{"formula": "glassy Ti-Ge-Al-O (cation ratio Ti:Ge:Al = 63:26:11)", "xc": "ML-r2SCAN meta-GGA", "remark": "a learned potential made the glass", "dielectric constant κ (static)": 17.7}
{"formula": "amorphous Al50Si33Zr17 oxide", "xc": "ML-r2SCAN meta-GGA", "remark": "a learned potential made the glass", "dielectric constant κ (static)": 8.4}
{"formula": "glassy La-Zn-Si-O (cation ratio La:Zn:Si = 74:23:3)", "xc": "ML-r2SCAN meta-GGA", "remark": "a learned potential made the glass", "dielectric constant κ (static)": 23.9}
{"formula": "amorphous N74Ti26 at 2.884 g/cm³", "xc": "ML-r2SCAN meta-GGA", "remark": "a learned potential made the glass", "dielectric constant κ (static)": 21.6}
{"formula": "glassy iron-nickel-hydrogen (36 at.% Fe, 27 at.% Ni and 37 at.% H, ρ = 2.213 g/cm³)", "xc": "ML-r2SCAN meta-GGA", "remark": "a learned potential made the glass", "dielectric constant κ (static)": 13.7}
{"formula": "glassy germanium-antimony-tellurium (26 at.% Ge, 18 at.% Sb and 56 at.% Te)", "xc": "ML-r2SCAN meta-GGA", "remark": "a learned potential made the glass", "dielectric constant κ (static)": 39.9}
{"formula": "glassy SnSe3", "xc": "ML-r2SCAN meta-GGA", "remark": "a learned potential made the glass", "dielectric constant κ (static)": 12.8}
{"formula": "amorphous Ge40P20Se29Te11", "xc": "ML-r2SCAN meta-GGA", "remark": "a learned potential made the glass", "dielectric constant κ (static)": 20.7}